Neither calculated nor measured, every value below is a machine-learned model's estimate of what the named method would find. Some random noise has been added.

The value we adopt for the estimated r²SCAN+rVV10 relaxed separation energy per unit area of the Ag (111)/TiSi2 (001) (C49 type) stack with 6.3e14 B atoms per square centimetre between the layers (remark: this method has passed no lab check, and failed one on pairs that react) is 1.79 J m⁻².
Property: dopant segregation energy (best interface site relative to the semiconductor interior, negative if the interface is preferred); system: a substitutional Se atom at the junction of Ru2Si and SiGe (110) (remark: an idealized interface); estimated r2SCAN meta-GGA value: about -2.2 eV.
For a N–C defect pair (N_O–C_O) in rock-salt MgO, we find the estimated HSE06 hybrid DFT pairing energy (neutral pair from neutral constituents, positive means attraction) to be -0.1 eV.
The value we adopt for the estimated r2SCAN meta-GGA best-site segregation energy (interface minus semiconductor interior) of the Pd interstitial at the buried interface of TaRh3-covered Ge (110) (remark: an idealized interface) is -2.1 eV.
Using estimated HSE06 hybrid DFT, we find that the association energy (isolated defects minus complex) for neutral pair from neutral constituents for the Y–Ni complex (Y_Ge–Niᵢ) in Ge (germanium) is 2.2 eV.
In the case of Rh (001) deposited over N impurities at 8.6e14 cm⁻² on anti-rutile-structured Ti2N (111) (remark: not checked against measurements), the relaxed work of separation from estimated r2SCAN meta-GGA is 1.9 J m⁻².
Density functional theory with estimated HSE06 hybrid DFT puts the E_b (positive = bound) for neutral pair from neutral constituents for Clᵢ-Hfᵢ in elemental silicon at 0.70 eV.
